Machine-learning estimates, not calculations

1. monoclinic ZrO2 [P21/c], Sb at a Zr site beside Mg in place of one Zr atom: surrogate HSE06 pair binding energy (Mg_Zr(-2) + Sb_Zr(-1) → Mg_Zr–Sb_Zr(-3)) -0.11 eV
2. monoclinic HfO2, Cu on Hf's site next to interstitial O: ML-estimated HSE06 stabilization energy of the pair in Cu_Hf(0) + O_i(+1) → Cu_Hf–O_i(+1) 1.68 eV
3. 4H-SiC [P63mc], Cl on C's site next to Sn on C's site: ML-estimated HSE06 binding energy of the pair in charge state -1 0.16 eV
4. β-Ga2O3 [C2/m], zirconium substituting for gallium beside a barium atom occupying a gallium site: ML-estimated HSE06 binding energy (Fermi level at mid-gap) 0.53 eV